Mg2HgTe3 [#144], neutral tellurium vacancy defect, Te-rich
functional: ML-DFT-r2SCAN
defect formation energy: 2.12 eV

ZnBeTe2(112) [#122], from the bulk band edges
functional: ML-DFT-HSE06
ionization potential: 5.67 eV

Ca7TaSi4O17F [#7]
functional: ML-DFT-HSE06
estimated band gap Eg: 6.24 eV

Pu10GaSi9N20 [P1]
functional: ML-DFT-r2SCAN
B0: 151 GPa

SnIBr [P-3m1]
functional: ML-r²SCAN, without spin-orbit coupling
electron effective mass m*: 0.40 m_0

Ba6LaZn6FePd4 [#123]
functional: ML-DFT-r2SCAN
plasma frequency: 2.42 eV

monolayer SnS in contact with Ru(0001)
functional: ML-r²SCAN+rVV10 with HSE06 band edges
remark: this method failed a lab check
n-type SBH: 0.82 eV

glassy (Si0.76Ti0.24)O2
functional: ML-DFT-r2SCAN
remark: a learned potential made the glass
formation energy per atom (ΔEf): -2.94 eV per atom

glassy Nb-Al-O (cation ratio Nb:Al = 70:30)
functional: ML-r²SCAN with HSE06's shift
remark: a learned potential made the glass; this method failed a lab check
estimated Tauc gap: 4.28 eV

In0.875Al0.125As0.9375P0.0625/GaSb heterojunction grown on InP(110)
functional: ML-HSE06 with spin–orbit coupling
remark: this method failed a lab check
conduction band lineup (GaSb measured from In0.875Al0.125As0.9375P0.0625): 0.62 eV

a-Hf0.8Y0.2O1.16N0.5 in contact with monolayer MoS2
functional: ML-r²SCAN with hybrid band edges
remark: a learned potential made the glass; this method failed a lab check
ΔEc (Hf0.8Y0.2O1.16N0.5 relative to MoS2): 2.30 eV

C14H19NO [P21]
functional: ML-r²SCAN+rVV10
hole effective mass mh*: 10.5 m_0